Estimates, from a fitted model

# ML-estimated band gap E_g [eV]; ML-estimated heat of formation [eV/atom]
manganese zinc sulfide Mn0.2Zn0.8S | 3.47 -1.0
cadmium zinc telluride Cd0.84Zn0.16Te | 1.61 -0.52
CsTb9(Mn2Se9)2 | 1.46 -1.8
orthorhombic Sn2InS2I3 (Cmcm) | 1.89 -0.54
gallium silver mercury sulfide GaAgHg3S5 | 1.65 -0.39
RuS1.8424Se0.1176 | 1.34 -0.69
barium magnesium oxide Ba0.55Mg0.45O | 5.03 -3.0
orthorhombic cesium iron selenide Cs3Fe2Se4 (Pnma) | 1.21 -1.0
AsAlCuS4 | 1.78 -0.62
AgHg1.5Cd0.5InSe4 | 0.64 -0.40
Cs2SnI5.8Br0.2 | 1.29 -1.1
Na2CdGeSe4 | 2.38 -0.8
NaEuAsSe4 | 1.39 -1.0
barium iridium oxide BaIr2O6 | 0.22 -1.4
sodium niobium bismuth iodide NaNb3Bi4I12 | 0.72 -0.59
Li0.49Zn0.2Ge1.8Ga0.51N3 | 3.46 -0.47